Machine-learning estimates, not calculations

[ML-estimated HSE06] alpha-Al2O3 (R-3c), nearest-neighbor pair of a N interstitial and Ca replacing an Al atom: defect-pair binding energy for Ca_Al(0) + N_i(+2) → Ca_Al–N_i(+2) = 1.29 eV
[surrogate HSE06] β-Si3N4 (P63/m), first-neighbour pair formed by B substituting for Si and Sn on the Si sublattice: binding energy (positive if they attract) (B_Si(0) + Sn_Si(0) → B_Si–Sn_Si(0)) = 0.32 eV
[surrogate HSE06] quartz-type GeO2, complex of a boron atom occupying a germanium site and lutetium replacing a germanium atom: binding energy (Fermi level at the host's own trapped hole's level) = 1.06 eV
[ML-predicted HSE06] zinc-blende SiGe, La at a Si site paired with an extra, interstitial O atom, an ordered alloy: pair binding energy at total charge +1 = 0.61 eV
[ML-HSE06] ZB InP, vacant In site adjacent to the Li-on-In substitution: association energy for Li_In(0) + v_In(0) → Li_In–v_In(0) = 1.28 eV
[ML-estimated HSE06] hexagonal La2O3, nearest-neighbour pair of Lu at a site normally held by La and a single Cu interstitial: energy lowering upon pairing, Lu_La(0) + Cu_i(+1) → Lu_La–Cu_i(+1) = 0.27 eV
[ML-HSE06] 4H-SiC, Ga replacing a Si atom paired with a Cl atom at an interstitial site: association energy for Ga_Si(-1) + Cl_i(-1) → Ga_Si–Cl_i(-2) = -0.14 eV
[estimated HSE06] monoclinic HfO2, As replacing an O atom next to Ti in place of one Hf atom: binding energy in the neutral charge state = 0.8 eV
[ML-estimated HSE06] zinc-blende GaP (F-43m), extra H atom between lattice sites and O at an interstitial site side by side: binding energy for H_i(-1) + O_i(0) → H_i–O_i(-1) = 0.33 eV
[surrogate HSE06] β-Ga2O3 (C2/m), complex of a Ti_Ga substitution and a Ga atom at an interstitial site: binding energy (attraction positive) for Ti_Ga(0) + Ga_i(+1) → Ti_Ga–Ga_i(+1) = 0.29 eV
[ML-estimated HSE06] silicon, Se on the Si sublattice next to the Co_i defect: binding energy (attraction positive) for Se_Si(0) + Co_i(0) → Se_Si–Co_i(0) = 0.63 eV
[ML-estimated HSE06] Hf0.5Zr0.5O2 in hafnia's polar orthorhombic form, with Hf and Zr in alternate (001) planes, Si_Hf substitutional defect directly beside the Li_i defect: energy released by the reaction Si_Hf(-2) + Li_i(+1) → Si_Hf–Li_i(-1) = 1.18 eV
[ML-HSE06] anatase TiO2, interstitial O atom adjacent to Si substituting for Ti: binding energy for E_F pinned at the conduction band's bottom = 0.34 eV
[ML-estimated HSE06] wurtzite GaN (P63mc), I_N substitutional defect in the first coordination shell of Y at a site normally held by Ga: association energy for I_N(+2) + Y_Ga(0) → I_N–Y_Ga(+2) = 0.15 eV
[surrogate HSE06] wurtzite ZnO (P63mc), substitutional Ni on the Zn sublattice beside Al on the Zn site: equilibrium binding energy at the conduction band's bottom = -0.06 eV
[estimated HSE06] rutile SnO2, Cu interstitial with an extra Fe atom between lattice sites as its nearest neighbour: pair binding energy for a Fermi level at the conduction band's bottom = 0.49 eV
[ML-predicted HSE06] α-quartz SiO2 (P3221), 1NN complex of the Cu interstitial with an extra Cu atom between lattice sites: complex binding energy with E_F at mid-gap = -0.91 eV
[surrogate HSE06] bixbyite In2O3 (Ia-3), substitutional S on the O site and one Al atom in place of a host In atom side by side: binding energy of the complex formed via Al_In(0) + S_O(+6) → Al_In–S_O(+6) = 1.15 eV
[ML-predicted HSE06] bulk 2H-WS2, Na_W substitution beside Mo in place of one W atom: binding energy (Fermi level at the valence band's top) = 0.09 eV
[surrogate HSE06] zinc-blende AlAs, nearest-neighbour pair of interstitial H and Lu occupying one Al site: complex binding energy with E_F at the conduction band's bottom = 0.31 eV
[ML-estimated HSE06] rock-salt MgO, B on the Mg site paired with interstitial Cr: binding energy (positive if they attract) (B_Mg(+1) + Cr_i(+2) → B_Mg–Cr_i(+3)) = 0.64 eV
[ML-predicted HSE06] monoclinic ZrO2 (P21/c), complex of Li at an interstitial site and a single Mg atom replacing Zr at nearest-neighbour separation: neutral binding energy = 4.15 eV
[estimated HSE06] ZB GaAs, B substituting for Ga immediately neighbouring the Ni_i defect: neutral complex dissociation energy = 0.17 eV
[estimated HSE06] cuprite Cu2O, Hf on Cu's site next to Na on Cu's site: energy gain upon Hf_Cu(+1) + Na_Cu(0) → Hf_Cu–Na_Cu(+1) = 0.25 eV